Surrogate-model predictions

According to surrogate r²SCAN+rVV10, Pd(001) on LiCl(001) (rock salt structure) (remark: this method failed a lab check: a work of adhesion's change between two substrates) has an interfacial cleavage energy of 0.6 J m-2. According to surrogate r²SCAN+rVV10, Fm-3m ZrB12(111) on P6/mmm LaZn5(0001) has a work of separation (WoS) of 4.3 J m-2. According to surrogate r²SCAN+rVV10, Fm-3m Co(100) on P2/c MgWO4(110) (remark: this method failed a lab check: work of separation) has a work of separation (WoS) of 1 J m-2. According to surrogate r²SCAN+rVV10, P42/mnm TiO2(110) on Fm-3m K2O(110) has a work of separation (WoS) of 0.9 J m-2. According to surrogate r²SCAN+rVV10, Imma Ca3GeO(110) on Fd-3m C(111) has a work of separation (WoS) of 2.7 J m-2. At the surrogate r²SCAN+rVV10 level, thorium monoselenide (100) grown on tantalum diarsenide (20$\bar{1}$) shows a work of separation (WoS) of 2 J m-2. According to surrogate r²SCAN+rVV10, scandium monoselenide (100) grown on tantalum nitride (10$\bar{1}$1) [P$\bar{6}$m2] has a work of separation (WoS) of 2.6 J m-2. According to surrogate r²SCAN+rVV10, P-3m1 CaI2(0001) on Fm-3m K2S(111) has a work of separation (WoS) of 0.1 J m-2. At the surrogate r²SCAN+rVV10 level, dihafnium sulfide (0001) grown on tin telluride (111) (remark: this method failed a lab check: work of separation) shows a work of separation (WoS) of 2.8 J m-2. According to surrogate r²SCAN+rVV10, the lanthanum gallate (100) (orthorhombic perovskite structure)–nickel (001) interface (remark: this method failed a lab check: a work of adhesion's change between two substrates) has an interfacial cleavage energy of 1.8 J m-2. At the surrogate r²SCAN+rVV10 level, Nb$_{5}$B$_{6}$ (010) grown on hexagonal gallium nitride (10$\bar{1}$0) (remark: this method failed a lab check: work of separation) shows a work of separation (WoS) of 3 J m-2. According to surrogate r²SCAN+rVV10, lead (100) grown on ScRh$_{3}$ (100) has a work of separation (WoS) of 2.8 J m-2. According to surrogate r²SCAN+rVV10, Al$_{6}$Ge$_{5}$ (10$\bar{1}$1) grown on lithium cobalt oxide (0001) has a work of separation (WoS) of 0.7 J m-2. According to surrogate r²SCAN+rVV10, I-42d ZnSiAs2(110) on P-4m2 Ga2AsP(100) [zincblende (110)] has a work of separation (WoS) of 1.9 J m-2. According to surrogate r²SCAN+rVV10, dititanium carbide (110) grown on zinc hexafluorostannate (01$\bar{1}$2) (remark: this method failed a lab check: work of separation) has a work of separation (WoS) of 3.8 J m-2. At the surrogate r²SCAN+rVV10 level, Fm-3m ScB12(110) on Pm-3m ThRh3(111) shows a work of separation (WoS) of 4.2 J m-2. According to surrogate r²SCAN+rVV10, NbIr (110) grown on palladium disulfide (001) (remark: this method failed a lab check: work of separation) has a work of separation (WoS) of 2.6 J m-2. At the surrogate r²SCAN+rVV10 level, cesium (100) grown on tetragonal germanium dioxide (100) (remark: this method failed a lab check: work of separation) shows a work of separation (WoS) of 1.1 J m-2. At the surrogate r²SCAN+rVV10 level, ytterbium disilicide (10$\bar{1}$1) grown on niobium arsenide (101) shows a work of separation (WoS) of 2.2 J m-2. According to surrogate r²SCAN+rVV10, niobium (110) grown on titanium aluminum carbide 312 (0001) has a work of separation (WoS) of 4.5 J m-2. According to surrogate r²SCAN+rVV10, the diniobium carbide (0001) (anti-CdI2 structure)–CuZn (110) interface (remark: this method has passed no lab check, and failed one on pairs that react) has an interfacial cleavage energy of 3.9 J m-2. According to surrogate r²SCAN+rVV10, TmTl (110) grown on rhombohedral lanthanum aluminate (11$\bar{2}$0) (remark: this method failed a lab check: work of separation) has a work of separation (WoS) of 2 J m-2. According to surrogate r²SCAN+rVV10, YNi$_{2}$ (100) grown on LaCuO$_{3}$ (01$\bar{1}$2) has a work of separation (WoS) of 6.2 J m-2. According to surrogate r²SCAN+rVV10, molybdenum diselenide (0001) grown on ε-GaSe (0001) has a work of separation (WoS) of 0.3 J m-2.